# ML estimates for real and hypothetical materials (not simulated directly)

ML-DFT-PBEsol run on YGe₃BC (space group No. 160) finished: bulk modulus = 101 GPa
ML-r2SCAN+rVV10 with HSE06 band edges run on monoclinic SrBi₂O₄(100) deposited on double perovskite Ca₃WO₆(001) finished: valence offset (film less substrate) = 0.8 eV
ML-DFT-HSE06 run on LiBaBeO₄Bi (space group No. 159) finished: predicted band gap = 3.8 eV
ML-DFT-r2SCAN run on Cd₂YbCa₂As₂Se₂ (space group No. 166) finished: electronic permittivity by r2SCAN = 10
ML-HSE06+SOC run on interface of In₀.₄₃₇₅Ga₀.₅₆₂₅As₀.₈₇₅P₀.₁₂₅ with MgSe₀.₇₅S₀.₂₅ on a (001) GaAs substrate (remark: this method failed a lab check) finished: electron barrier from the first layer into the second = 0.7 eV
ML-DFT-HSE06 run on SnPdBi (space group No. 31) finished: predicted band gap = 0.0 eV
ML-DFT-r2SCAN run on V₃TaSc₈Zr₄N₂₀ (space group No. 2) finished: electronic permittivity by r2SCAN = 10
ML-DFT-HSE06 run on Cs5SnAs3 (space group Cmme) finished: predicted band gap = 1.2 eV
ML-DFT-r2SCAN run on Bi₂Pd₃P (space group No. 36) finished: plasma frequency = 3.3 eV
ML-DFT-r2SCAN run on stannic pyrophosphate (SnP₂O₇) (space group No. 4) finished: shear modulus = 42 GPa
ML-DFT-HSE06 run on Si4Ni3W6O32 (space group Ibam) finished: electronic permittivity = 3.9
ML-DFT-r2SCAN run on a-SiO₂/(C,Yb)O_x/a-HfO₂ (C:Yb = 50:50 in the interlayer) (remark: a learned potential made the glass; this method failed a lab check; the HfO2 is largely crystalline) finished: threshold shift = -0.29 V
an ML model of a dielectric-dependent hybrid+SOC run on interface of β-Ga₂O₃ with β-In₀.₅Al₁.₅O₃ on a (2̄01) β-Al₀.₂₅Ga₁.₇₅O₃ substrate (remark: this method failed a lab check) finished: electron barrier from the first layer into the second = 1.0 eV
ML-DFT-r2SCAN run on AgGe₂Ir₂₄O₄ (space group No. 2) finished: bulk modulus = 245 GPa
ML-DFT-r2SCAN run on ordered Sr₃In₀.₅Al₀.₅ (space group No. 139) finished: predicted band gap = 0.0 eV
ML-DFT-r2SCAN run on La₂GaGe₆Ir₉ (space group No. 1) finished: predicted band gap = 0.0 eV